- LaScO₃/PbTiO₃ heterojunction on a (001) GdScO₃ substrate: an ML model of a dielectric-dependent hybrid with spin–orbit coupling (remark: this method failed a lab check) conduction band step from LaScO₃ to PbTiO₃ -2.78 eV
- KTaO₃/PbHfₓTi₁₋ₓO₃ (x = 0.5) heterojunction on a (001) AgNbO₃ substrate: an ML model of a dielectric-dependent hybrid with spin–orbit coupling (remark: this method failed a lab check) conduction band step from KTaO₃ to PbHf₀.₅Ti₀.₅O₃ 0.52 eV